Estimates, from a fitted model

# ML-estimated room-temperature thermal conductivity [W/(m K)]; ML-estimated polycrystalline bulk modulus [GPa]
cubic Cd0.56Sr0.44F2 (Fm-3m), 1.99, 78
orthorhombic PS5 (Cmcm), 2.77, 10.3
GaS5, 2.12, 14.2
K2Mo0.1S0.9O4, 1.35, 28.0
AgIn5O8, 6.6, 160
Co2CuSe3, 4.44, 78
Al0.1In0.9As, 7.8, 61
CsFeO2, 3.13, 59
Cd0.96Zn0.04Te, 3.36, 41.4
AgAsO2, 1.17, 40.2
CuGe4, 29.9, 84
HgAg2NiGaF8, 0.85, 70
Bi3Fe2La5Sr3S17, 0.69, 56
SnCe2Se5, 0.87, 64
Cu3YS4, 6.0, 78
NiBa2C2S6O, 1.26, 33.3